The following values are all machine-learning estimates of the named functional's results, rather than calculations or measurements. Some random noise has been added.

For S at an interstitial site paired with the Co_Ge substitutional defect at nearest-neighbour distance in SiGe, ordered as zinc blende (the real alloy is random), the estimated HSE06 neutral-pair binding energy (positive when the pair is more stable than its separate neutral parts) is 1.29 eV.
The estimated HSE06 prediction for the stepwise interstitial binding energy of silicon containing the F interstitial attached to the dopant-decorated vacancy S2V (remark: all defects neutral) is about 2.7 eV.
Note on the nearest-neighbour configuration of an extra Li atom between lattice sites and Pd at a site normally held by Si in SiGe: neutral-state binding energy with estimated HSE06 is 1.7 eV.
In the estimated HSE06 description of the Cl interstitial held at a vacancy with one Zn on neighbouring lattice sites in silicon, the interstitial detachment energy (cost of moving the added interstitial far from the cluster, all species neutral) is 4.38 eV.
Property: defect-pair binding energy; system: Nb substituting for Si and the Fe-on-Ge substitution in adjacent positions in the SiGe (F-43m) lattice (remark: all defects neutral); estimated HSE06 value: 2.68 eV.
The table lists the estimated HSE06 defect-pair binding energy for Ta occupying one Ge site and a single Be atom replacing Si side by side in SiGe, ordered as zinc blende (the real alloy is random) (remark: all defects neutral) as 1.1 eV.
The estimated HSE06 neutral-pair binding energy for a single Re atom replacing Ge and Ta occupying one Si site in adjacent positions in the SiGe lattice is 2.32 eV.
Estimated pair binding energy (energy of the isolated neutral defects minus that of the neutral pair) for Ge with an extra Cl atom between lattice sites sitting right next to one B atom in place of a host Ge atom (estimated HSE06): about 1.0 eV.
Entry for a complex of one vacancy and one Sn on adjoining lattice sites in Ge (Fd-3m) with Co at an interstitial site attached: estimated HSE06 sequential binding energy (energy with which the preformed neutral cluster holds one further neutral interstitial) = 3.01 eV.
